Surrogate-model predictions

1. P42/mnm IrO2(101) on C2/c CaAl4O7(100): ML-r2SCAN+rVV10 (remark: this method failed a lab check: work of separation) W_sep 1.49 J m⁻²
2. Ti3InN(100)/NiO(100): ML-r2SCAN+rVV10 (remark: this method failed a lab check: work of separation) W_sep 3.32 J m⁻²
3. Ba2BiSbO6(01-12)/KCl(100): ML-r2SCAN+rVV10 W_sep 0.43 J m⁻²
4. NdS2(010)/c-BN(100): ML-r2SCAN+rVV10 W_sep 1.36 J m⁻²
5. Pd4S(100)/Pd2B(101): ML-r2SCAN+rVV10 W_sep 3.78 J m⁻²
6. La(111) on top of B-terminated VB2(0001): ML-r2SCAN+rVV10 (remark: this method has passed no lab check, and failed one on pairs that react) W_sep 4.12 J m⁻²
7. Ba2BiSbO6(10-11)/OsP2(010): ML-r2SCAN+rVV10 W_sep 0.62 J m⁻²
8. TiTc(110)/Ir2Si(010): ML-r2SCAN+rVV10 W_sep 5.9 J m⁻²